According to ML-r2SCAN+rVV10 with HSE06 band edges, a Li_{Hg} center in HgZnSe2 in Pna21, No. 33 (remark: further charges may be stable) has a transition level above valence band (0/-1) of 0.02 eV.

According to ML-r2SCAN+rVV10, melt-quenched amorphous Hf-Ta-La-O (cation ratio Hf:Ta:La = 52:32:16) (remark: a learned potential made the glass) has a Young's modulus of 117 GPa.